Surrogate-model predictions

At the estimated HSE06 level, F_{i}–C_{i} in α-quartz silicon(IV) oxide [P3_221, #154] (remark: shallow levels aren't counted) shows a (-1/-3) charge transition level below the CBM of 1.2 eV.
At the ML-predicted HSE06 level, Ni_{In}–Mg_{Ga} in CuAu-type GaInAs2 (atomically ordered alloy) (remark: shallow levels aren't counted) shows a (-1/-2) charge transition level below the CBM of 0.21 eV.